crystal & space group & system & method & remark & result \\
\hline
CsSe$_{4}$ & P2$_{1}$/c & - & ML-DD-r2SCANH with spin-orbit coupling & - & predicted bandgap energy 1.95 eV \\
CuAu (101) deposited on Bi$_{2}$O$_{3}$ (010) & - & - & ML-r2SCAN+rVV10 & this method failed a lab check & interface separation energy 0.68 J/m² \\
PbBi25CrThSe18S3 & P1 & (001) surface & ML-DFT-r2SCAN & - & r²SCAN adsorption energy of OH 0.21 eV \\
Be$_{15}$In$_{2}$Mg$_{7}$Te$_{24}$ & P1 & (110) surface plane, from the bulk band edges & ML-DFT-HSE06 & - & valence band maximum below the vacuum level 4.92 eV \\
film of BaO (100) [Fm-3m] on Cs$_{2}$ZrCl$_{6}$ (111) [Fm-3m] & - & - & ML-r2SCAN+rVV10 with HSE06 band edges & - & valence band discontinuity ΔE$_{v}$ (positive if higher in BaO) 3.46 eV \\
AgAu5Se3 & C2/c & (011) surface & ML-r2SCAN+rVV10 & - & surface energy per unit area 0.53 J/m² \\
FeRa & Pm-3m & (110) surface plane & ML-DFT-r2SCAN & - & workfunction 2.19 eV \\
melt-quenched amorphous Ge$_{25}$As$_{12}$S$_{63}$ (at.%) & - & - & an ML model of a learned potential & - & density (d) 2.65 g/cm3 \\
Ru(I) alloy at 750 K & - & - & ML-DFT-r2SCAN & - & free energy of grain boundary segregation -1.42 eV \\
AlAs$_{1-x}$Sb$_{x}$ (x = 0.6875)/Ge heterojunction, (001) orientation, at the in-plane lattice constant of In$_{0.875}$Al$_{0.125}$P & - & - & ML-HSE06 with spin–orbit coupling & this method failed a lab check & conduction band discontinuity ΔE$_{c}$ (positive if higher in Ge) -0.43 eV \\
InMnSi & P4/nmm & - & ML-DFT-r2SCAN & - & predicted bandgap energy 0.00 eV \\
a-Dy$_{0.7}$Zr$_{0.3}$O$_{1.41}$N$_{0.16}$/Si heterojunction & - & - & ML-r2SCAN with hybrid band edges & a learned potential made the glass; this method failed a lab check; 4f levels left out & electron injection barrier 1.46 eV \\
PrLuO3 & Pnma & at 300 K & ML-DFT-r2SCAN & - & lattice thermal conductivity κ$_{pure}$ of isotopically pure material 2.58 W/(m·K) \\
melt-quenched amorphous In$_{13}$Ge$_{46}$Te$_{41}$ (at.%) & - & - & ML-r2SCAN+rVV10 & a learned potential made the glass & mass per unit volume 5.64 g/cm3 \\
Ag4ZnAl & Pnma & (100) surface & ML-RPBE & - & surface energy per unit area 0.70 J/m² \\
Ca$_{2}$SSe & P-4m2 & - & ML-DFT-r2SCAN & - & electronic contribution to the dielectric constant from r2SCAN 3.70 \\